| Crystal | Symmetry | Case | Functional | Remark | Result |
|---|---|---|---|---|---|
| orthorhombic strontium zirconium oxide (Sr3Zr2O7) | Cmcm, orthorhombic | O vacancy hopping, ion charge: -2, path: the easiest | ML-r²SCAN on a learned potential's paths | - | activation barrier for hopping 0.61 eV |
| triclinic intermetallic Cu4Pt7 | P-1, triclinic | (20-1)-oriented surface | ML-r2SCAN meta-GGA | - | E_surf 1.63 J/m2 |
| Hg0.25Zn0.75Te/Al0.6875Ga0.3125Sb on Hg0.4375Zn0.5625Te(001) | - | - | ML-HSE06 + SOC | this method failed a lab check | band offset CBM(second layer) − CBM(first layer) 0.35 eV |
| TaNi3 (010)/CaCO3 (10-14) interface | - | - | ML-r²SCAN+rVV10 with HSE06 band edges | this method failed a lab check | n-type SBH 2.94 eV |
| Ca2WO4 | Pbam | Ca vacancy, in the growth that favours it most | ML-r²SCAN with HSE06 band edges | further charges may be stable | defect formation energy with E_F halfway between the VBM and CBM 0.67 eV |
| YSi (010) on top of K3AuO (110) | - | - | ML-r²SCAN+rVV10 | this method failed a lab check | work of separation per unit area 1.10 J/m2 |
| amorphous La–Hf–Mg–O (23.7 at.% La, 11.8 at.% Hf, 2.7 at.% Mg and 61.8 at.% O) | - | - | ML-r2SCAN meta-GGA | a learned potential made the glass | ε(0) 23.5 |
| LaScO3/BaTiO3 heterostructure (substrate: BaSnO3(001)) | - | - | an ML model of a dielectric-dependent hybrid + SOC | this method failed a lab check | band offset VBM(first layer) − VBM(second layer) -0.36 eV |
| CuGa9W2 | P4/mmm | Cu and W on each other's sites, charge: 0 | ML-r2SCAN meta-GGA | - | energy required to interchange two atoms on nearby lattice sites 0.78 eV |
| tetragonal Bi4Cr16NaTa14Ti4 | P4/mmm, tetragonal | - | ML-r2SCAN meta-GGA | - | estimated band gap 0.00 eV |
| amorphous Nb–Si–O (16 at.% Nb, 14.7 at.% Si and 69.3 at.% O) | - | - | ML-r2SCAN meta-GGA | a learned potential made the glass | ε(0) 9.8 |
| cubic intermetallic Ir15Sn | Pm-3m, cubic | - | ML-r2SCAN meta-GGA | - | shear modulus G 203 GPa |
| triclinic strontium neodymium gallium oxide (SrNd2Ga2O7) | P1, triclinic | - | ML-r2SCAN meta-GGA | - | bulk modulus 160 GPa |
| Li2O (111)/Si3Ge (112) [diamond structure (110)] interface | - | - | ML-r²SCAN+rVV10 with HSE06 band edges | - | band offset VBM(film) − VBM(substrate) -1.74 eV |
| tetragonal CrO26Sb6V6 | P42/mnm, tetragonal | - | ML-GGA-PBEsol | - | E_form -1.92 eV/atom |
| tetragonal ordered ZnSe0.25S0.75 | P43212, tetragonal | - | ML-r²SCAN+rVV10 | without LO-TO splitting | ω_max(Γ) 334 cm^-1 |